Au$_{12}$C$_{6}$I$_{5}$Br$_{10}$ [Amm2] by ML-r2SCAN+rVV10 → bulk elastic modulus 23 GPa
MnInO3 [P63/mmc] by ML-r2SCAN+U and PBEsol+U → ε$_{s}$ 19
ZrW$_{2}$/In$_{2}$AsP (110) interface by ML-r2SCAN with HSE06 band edges (remark: this method failed a lab check) → n-type barrier height -0.1 eV
interface of Ge$_{0.9375}$Sn$_{0.0625}$ with Si$_{0.1875}$Ge$_{0.8125}$ grown on GaAs(001) by ML-HSE06+SOC (remark: this method failed a lab check) → CBM of Si$_{0.1875}$Ge$_{0.8125}$ relative to Ge$_{0.9375}$Sn$_{0.0625}$ 0.1 eV
PaCu$_{2}$K$_{2}$Te$_{4}$ [P4$_{2}$/mcm] by ML-r2SCAN → shear elastic modulus 15 GPa
CdTlBrN$_{2}$ [P2$_{1}$/m] by ML-r2SCAN+rVV10 → electron effective mass 0.5 m_0
La2Hf2O7 [P21] by ML-r2SCAN → ε$_{s}$ 30
Au$_{2}$Ir$_{3}$NiMgCa$_{2}$ [P3m1] by ML-r2SCAN → average linear thermal expansion coefficient at 300 K 11 ppm/°C
Sc$_{2}$CF$_{2}$ [P-3m1], nitrogen on the carbon site by ML-r2SCAN+rVV10 with HSE06 band edges (remark: further charges may be stable) → transition level ε(0/+) measured from the VBM 1.8 eV
largely disordered Ni$_{3}$Mo/a-Al$_{2}$O$_{3}$ interface, with 7 O/nm² at the interface by ML-r2SCAN (remark: a learned potential made the glass; this method failed a lab check) → EWF 5.5 eV
amorphous Si87C13 at 2.515 g/cm³ by ML-r2SCAN+rVV10 (remark: a learned potential made the glass) → E-modulus 141 GPa
Zn12Fe2Cu2Ni13 [Pmn21] by ML-r2SCAN → estimated band gap E$_{g}$ 0.0 eV
scheelite-type potassium tetraoxorhenate(VII) by ML-r2SCANh → ε$_{s}$ 5.2
Th$_{3}$Si$_{4}$ (001) [Immm] by ML-r2SCAN → work function 2.6 eV
ZrC$_{4}$O$_{4}$ (100) [I4/mcm] by ML-r2SCAN+rVV10 → VBM depth below vacuum 6.1 eV
CsCl-type RhHf by ML-r2SCAN → bulk elastic modulus 186 GPa
PtFe$_{2}$N$_{2}$ [Pm] by ML-r2SCAN → shear elastic modulus 52 GPa
a-Dy$_{0.7}$Mg$_{0.3}$O$_{1.35}$/4H-SiC by ML-r2SCAN with hybrid band edges (remark: a learned potential made the glass; this method failed a lab check; 4f levels left out) → CBM of Dy$_{0.7}$Mg$_{0.3}$O$_{1.35}$ relative to 4H-SiC -0.1 eV
AlIn$_{3}$ [Pm-3m] by ML-r2SCAN → estimated band gap E$_{g}$ 0.0 eV
interface of AgNbO$_{3}$ with SrZr$_{0.5}$Sn$_{0.5}$O$_{3}$ grown on SrTiO$_{3}$(001) by an ML model of a dielectric-dependent hybrid+SOC (remark: this method failed a lab check) → VBM of AgNbO$_{3}$ relative to SrZr$_{0.5}$Sn$_{0.5}$O$_{3}$ 1.5 eV
Ti$_{5}$B [Cmmm], titanium vacancy diffusion, path: the easiest by ML-r2SCAN on a learned potential's paths → migration energy 0.6 eV
β-Al1.5Ga0.5O3/β-AlIn0.5Ga0.5O3 on β-Al1.5In0.5O3(001) by an ML model of a dielectric-dependent hybrid+SOC (remark: this method failed a lab check) → VBM of β-Al$_{1.5}$Ga$_{0.5}$O$_{3}$ relative to β-AlIn$_{0.5}$Ga$_{0.5}$O$_{3}$ -0.4 eV
In (101)/TiS$_{3}$ monolayer junction by ML-r2SCAN+rVV10 with HSE06 band edges (remark: this method failed a lab check) → n-type barrier height 0.2 eV
Pd$_{4}$SrBaAs$_{4}$ (010) [Cmmm] by an ML model of the study of adsorption in HSE06 (starting from r2SCAN+rVV10's structures) → ΔE$_{ads}$(CO) at the HSE06 level -0.6 eV